Source of all values: a machine-learned model estimating the named method's output, not calculations or measurements. Some random noise has been added.

For reference, the estimated r2SCAN relaxed separation energy per unit area for the Co(0001)/Al-terminated γ-LiAlO2-structured LiAlO$_{2}$(101) stack with N at a coverage of 0.56 ML between the layers (remark: not checked against measurements) is 1.0 J/m^2.
Density functional theory with estimated r2SCAN+rVV10 puts the relaxed adhesion energy (work per area to split the interface, minimized over which surface keeps the impurity) for Sn(100) on fluorite-structured CoSi$_{2}$(111) with F at 4.9 atoms per nm² where the two meet (remark: this method has passed no lab check, and failed one on pairs that react) at 0.94 J/m^2.
In the case of substitutional Sb at the interface that Si(001) forms with Eu (bcc) (remark: an idealized interface), the segregation energy per dopant atom from estimated r2SCAN is -4.2 eV.
The estimated r2SCAN prediction for the segregation energy per dopant atom of Se substituting for Si at the interface of Si(001) with an overlayer of a-CaO (remark: an idealized interface; a learned potential made the glass) is about -0.8 eV.
Our estimated r2SCAN estimate of the dopant segregation energy (positive if the dopant prefers the semiconductor interior to every interface site) for the Ca$_{5}$Ge$_{3}$/Si(110) interface with interstitial Cr (remark: an idealized interface) is -1.1 eV.
The estimated r2SCAN prediction for the segregation energy (minimum dopant energy over interface sites minus its energy within the semiconductor) of Pt$_{2}$Ge on Ge(001) with Nb at an interstitial site at the interface (remark: an idealized interface) is -2.41 eV.
Estimated HSE06 predicts the E_bind (positive means attraction) for neutral pair from neutral constituents for the beryllium-silver pair (Be_Ge–Ag_i) in zincblende Si0.5Ge0.5 (F-43m, #216, compositionally ordered alloy) to be about 1.80 eV.
[estimated r2SCAN] The interfacial dopant segregation energy for an extra Sc atom between lattice sites at the interface of Ge(111) with an overlayer of C$_{49}$-TiSi$_{2}$ (remark: an idealized interface) is -1.47 eV.
For the binding energy (energy released on pairing) for neutral defects for Y on Al's site next to interstitial Pd in α-Al2O3 (R-3c), the estimated HSE06 value is 1.5 eV.
Question: For the NbGe$_{2}$/Si(110) heterointerface hosting an interstitial Pt atom (remark: an idealized interface), what is the best-site segregation energy in estimated r2SCAN? Answer: -2.7 eV.
For the Bi(0001)/niobium monoxide-structured NbO(110) stack with 5.5e14 B atoms per square centimetre between the layers (remark: this method has passed no lab check, and failed one on pairs that react), the relaxed interfacial work of separation at the estimated r2SCAN+rVV10 level of theory is about 0.95 J/m^2.
With the estimated HSE06 functional, the total neutral-cluster binding energy for the vacancy-centred Zn3BiV cluster in diamond-cubic Ge (Fd-3m, cubic) works out to 4.6 eV.
For Bi substituting for Ge at the junction of CaAg and Ge(001) (remark: an idealized interface), we find the estimated r2SCAN segregation energy (dopant energy at the best interface site minus that inside the semiconductor) to be -1.8 eV.
We consider a Cr interstitial adjacent to a Te substitutional on O in rutile SnO2 (P4_2/mnm), for which the estimated HSE06 Eb (neutral defects, energy released on pairing) is 0.7 eV.
Result for substitutional Te at the Ge(001) face beneath a layer of Ca$_{5}$Si$_{3}$ (remark: an idealized interface), estimated r2SCAN level, segregation energy (dopant energy at the best interface site minus that inside the semiconductor): -2.30 eV.
If estimated r2SCAN+rVV10 is used for TiN(001) on molybdenum disilicide-structured WSi$_{2}$(001) with 0.50 ML of C where the two meet (remark: this method has passed no lab check, and failed one on pairs that react), the resulting work of adhesion (energy per area to part the interface into relaxed surfaces, leaving the impurity where the energy is lower) is 0.5 J/m^2.
In estimated r2SCAN+rVV10, the work of separation (relaxed, with the impurity staying on whichever surface gives the lower energy) associated with the Bi(0001)/molybdenum disilicide-structured MoSi$_{2}$(110) junction incorporating Cl at 5.7 atoms per nm² (remark: this method has passed no lab check, and failed one on pairs that react) is 0.4 J/m^2.
